Calculated results with some random noise added

The Ti_Hf substitutional defect as a nearest neighbour of Zr substituting for Hf in HfO2 (Pca21) was studied in approximate HSE06, where its CBM-referenced depth of ε(+2/+1) equals 5.58 eV.

Within approximate HSE06, a single Ti atom replacing Si in the first coordination shell of Cl occupying one C site in 4H-SiC is found to have a ε(+1/0) − E_V of 2.32 eV.